Approximate values: calculated results with some random noise added.

For a Ta–Cl defect pair (TaMo–ClS) in molybdenite (MoS2) (P63/mmc), the association energy ((Cl_S-Ta_Mo)^× from Cl_S^• + Ta_Mo′, energy released on pairing) expected from approximate r2SCAN is 0.45 eV.
The approximate HSE06 number for the (0/-2) CTL below the CBM of Be on Al's site next to Ge on Al's site in wurtzite AlN (P63mc) is about 0.85 eV.
If you need the bulk-to-interface segregation energy ΔE_seg (In0.5Al0.5As bulk reference) for the hydrogen interstitial at the interface between In0.5Al0.5As and the In0.5Ga0.5As(001) substrate (areal density 1.44 × 10¹⁴ cm⁻²), approximate r2SCAN gives -0.22 eV.
Approximate r2SCAN (VASP, relaxed, k points: 4) puts the shift in the Schottky barrier for electrons for carbon replacing silicon at site 1 (surrounded by 2 Ge and 2 Si) in atomic layer 2 of sample 17 of an amorphous Ti0.50(Si,Ge)0.50 contact on Si0.5Ge0.5 at about 0.08 eV.
The table lists the approximate r2SCAN+rVV10 with HSE06 band edges VBM of CdGeAs2 relative to YInO3 for tetragonal CdGeAs2(100) on top of h-YInO3(11-20) as 2.67 eV.
Next is Cl migration by the interstitial mechanism in MgO (Fm-3m, rock-salt, charge +1), where approximate HSE06 puts the migration barrier for 3D percolation at 2.49 eV.
As for a H–Y defect pair (H_i–Y_Ca) in alpha-CaF2 (remark: Y_Ca–H_i(+2) is lower with its parts further apart), the metastable (+2/+1) CTL above the VBM with approximate HSE06 comes out at about 5.48 eV.
For crystalline Hf on amorphous HfSiO4 (remark: a learned potential made the glass), the rigid work of separation at the approximate r2SCAN level of theory is about 3.32 J/m2.
In the approximate HSE06 description of an Y–B defect pair (YAl–BAl) in wurtzite AlN, the association energy (neutral pair from neutral constituents, energy released on pairing) is about 0.57 eV.
Approximate PBE0 | an O–Na defect pair (OF–NaCa) in α-CaF2 | (-1/-2) CTL above the VBM | 5.8 eV
Entry for Si on Ga's site next to interstitial O in InGaZnO4 (P2/m, an ordered alloy): approximate PBE0 (+2/+1) CTL above the VBM = about 0.85 eV.
Applied to interstitial B diffusion in diamond-cubic C (charge state +1), approximate HSE06 gives the migration barrier for 3D percolation as about 0.32 eV.
With the approximate r2SCAN+rVV10 with HSE06 band edges functional, the CBM of PbZrO3 relative to LaSF for antiferroelectric PbZrO3(001) on top of PbFCl-type LaSF(001) works out to 0.1 eV.
Note on the 2D heterostructure Bi2Te3/GeI2 (remark: this method failed a lab check: barrier for holes): VBM of GeI2 relative to Bi2Te3 with approximate r2SCAN+rVV10 with HSE06 band edges is about -0.39 eV.
Question: For Zn substituting for Si at the interface between GaP and the Si(001) substrate (areal density 1.69 × 10¹⁴ cm⁻²), what is the energy with respect to the main interfacial site when replacing Si in the first atomic layer of silicon in approximate HSE06? Answer: -0.1 eV.
Entry for a Ti-on-W substitution (TiW) in tungstenite (WS2) (P63/mmc): approximate r2SCAN (0/-1) CTL above the VBM = 0.1 eV.
